Estimates, from a fitted model

Columns: ML-estimated longitudinal sound velocity [km/sec]; ML-estimated thermal conductivity λ [W/(m K)]; ML-estimated volume per atom [Å³]; ML-estimated Debye temperature [kelvins]; ML-estimated formation enthalpy [eV per atom]
SnLaS3 | 4.23 0.8 23.6 262 -1.52
Mn5Ge2 | 4.76 5.3 13.59 371 -0.16
InSiSe3 | 3.27 1.3 25.1 200 -0.59
W0.75Zn0.25 | 5.0 32 15.35 376 0.06
ZrEu2Sb2 (P63/mmc, #194) | 3.51 1.6 30.0 195 -1.09
LuSbCo0.01Pd0.99 | 4.14 3.1 22.3 256 -1.13
Ti3Ga2Al | 6.4 25 16.04 463 -0.47
Zr3GeC2 | 6.9 27 15.05 560 -1.02
KSr3H3Br3Cl | 3.64 1.1 23.6 226 -1.73
Ni2Si2TiZn (F-43m, #216) | 6.6 12 13.22 452 -0.59
Cu0.3Ni0.7 | 5.5 130 11.12 426 -0.02
Pr0.54Nd0.46Al2 | 5.2 15 21.6 365 -0.56
CuSi3Ge2 | 5.9 18 18.39 416 0.04
KPr(WO4)2 | 4.46 2.5 13.96 313 -2.70